Q: What does ML-r2SCAN+rVV10 give for CaBr2 in P63mc?
A: The effective mass of electrons in the (001) plane is 0.69 m0.

Task: estimate the ML-DFT (r2SCAN) result for tetragonal CaMn3Ti4O12 in I4/m.
Answer: effective mass of electrons in the (001) plane 2.04 m0

Q: What does ML-r2SCAN+rVV10 give for tetragonal BeIn2Se4 in I-42m?
A: The effective mass of electrons in the (001) plane is 0.172 m0.

Q: What does ML-DFT (r2SCAN) give for tetragonal Cs3RbCu2H6 in I4mm?
A: The effective mass of electrons in the (001) plane is 0.69 m0.

Q: What does ML-DFT (r2SCAN) give for tetragonal CGeS4 in I-4?
A: The effective mass of electrons in the (001) plane is 0.96 m0.

Task: estimate the ML-DFT (r2SCAN) result for rhombohedral Cs2NaLu3Se6O24 in R-3.
Answer: effective mass of electrons in the (001) plane 0.61 m0

Task: estimate the ML-r2SCAN+rVV10 result for rhombohedral platinum dibromide in R-3m.
Answer: effective mass of electrons in the (001) plane 1.26 m0

Task: estimate the ML-r2SCAN+rVV10 result for trigonal Ba5Ca6In4P10 in P-3m1.
Answer: effective mass of electrons in the (001) plane 0.57 m0